Machine-learning estimates, not calculations

## 4H-SiC, substitutional Al on the Si sublattice next to an extra, interstitial F atom
estimated HSE06 results
complex binding energy with E_F at mid-gap: -0.22 eV

## alpha-quartz SiO2, Cu-on-Si substitution next to S substituting for O
ML-estimated HSE06 results
pair binding energy (Cu_Si(-3) + S_O(0) → Cu_Si–S_O(-3)): 1.12 eV

## α-SnO, Sb on Sn's site next to interstitial Co
estimated HSE06 results
binding energy with the Fermi level at the valence band's top: -0.55 eV

## rutile GeO2, single Lu atom replacing Ge adjacent to C occupying one O site
estimated HSE06 results
binding energy (Fermi level at the conduction band's bottom): -1.27 eV